Approximate values from a learned model for possibly hypothetical materials (not first-principles results).

crystal  symmetry  method  plasma frequency [eV]
Fe2RhIn  F-43m, No. 216  ML-r²SCAN  5.70